Every entry in this file is a machine-learned estimate of what the listed functional would return, not a calculated or measured result. Some random noise has been added.

Next is the Cd(0001)/B-ended aluminium diboride-type NbB2(0001) boundary decorated with a sheet density of 5.2e14 aluminum atoms per cm² (remark: not checked against measurements), where estimated r2SCAN puts the impurity-modified work of separation at 1.18 J m-2.
In estimated r²SCAN+rVV10, the relaxed interfacial work of separation associated with the Ag(001)-on-rock salt-type ZrN(001) interface carrying zirconium at 5.7 atoms per nm² (remark: this method has passed no lab check, and failed one on pairs that react) is 2.66 J m-2.
At the estimated r2SCAN level, the relaxed work of separation for a film of Rh(111) on delafossite-type PtCoO2(11-20) with 1.0e15 magnesium atoms per square centimetre at the interface (remark: not checked against measurements) is about 2.8 J m-2.
Modelling the Bi(0001)/FeB-type TiSi(210) interface with a sheet density of 4.8e14 magnesium atoms per cm² (remark: not checked against measurements) with estimated r2SCAN, one finds that the relaxed separation energy per unit area is 1.0 J m-2.
Turning to K(110) deposited over 7.7 atoms/nm² of chlorine on Co2Si-type Ni2Si(100) (remark: not checked against measurements), the estimated r2SCAN relaxed separation work (lower of the values for leaving the impurity on the film or on the substrate) amounts to about 0.72 J m-2.
The relaxed work of separation (impurity left on the energetically preferred surface) obtained with estimated r2SCAN for the interface between Cr(110) and fluorite-type CaF2(111) containing carbon at a coverage of 0.44 ML (remark: not checked against measurements) is about 0.1 J m-2.
When Ga(010) on TiO2(110) (rutile type) with 3.5 atoms/nm² of carbon where the two meet (remark: not checked against measurements) is treated with estimated r2SCAN, the relaxed work of separation is 0.7 J m-2.
With the estimated r²SCAN+rVV10 functional, the work of adhesion (energy per area to part the interface into relaxed surfaces, leaving the impurity where the energy is lower) for Ag(111)/B-ended aluminium diboride-type TiB2(0001) with 7.2 chlorine atoms per square nanometre between film and substrate (remark: this method has passed no lab check, and failed one on pairs that react) works out to 0.46 J m-2.
Within the estimated r2SCAN approximation, the relaxed work of separation (cost per unit area of detaching the film, with the impurity on the more favourable face) for the Ru(0001)-on-CrB-type TaB(111) interface carrying carbon at a coverage of 0.20 ML (remark: not checked against measurements) takes the value 4.3 J m-2.
The relaxed work of separation obtained with estimated r²SCAN+rVV10 for the Nb(110)/S-ended 211 MAX-type Ti2SC(0001) stack with 9.0 atoms/nm² of magnesium between the layers (remark: this method has passed no lab check, and failed one on pairs that react) is 2.8 J m-2.
For the RuAl(110)/CrB-type TaB(111) junction incorporating nitrogen at a coverage of 1/2 ML (remark: not checked against measurements), the interfacial work of separation expected from estimated r2SCAN is 2.5 J m-2.
For a system consisting of NiAl(110) on α-MoB-type WB(110) with 12.5 atoms/nm² of carbon between them (remark: not checked against measurements), the estimated r2SCAN relaxed interfacial work of separation is 2.02 J m-2.
Note on ruthenium diboride-type OsB2(210) covered first with a sheet density of 1.0e15 sulfur atoms per cm² and then with Ir(111) (remark: this method has passed no lab check, and failed one on pairs that react): relaxed interfacial work of separation with estimated r²SCAN+rVV10 is 1.9 J m-2.
What does estimated r2SCAN give for the relaxed film-substrate work of separation of the Ru(0001)-on-tugarinovite-type MoO2(010) interface carrying aluminum at 0.15 monolayer coverage (remark: not checked against measurements)? 1.8 J m-2.
